Machine-learning estimates, not calculations

ML-estimated hybrid DFT (HSE06) gives diffusion of the Cu_C-v_C complex in SiC (P6₃mc) (4H, q=-1) a migration barrier of 3.77 eV.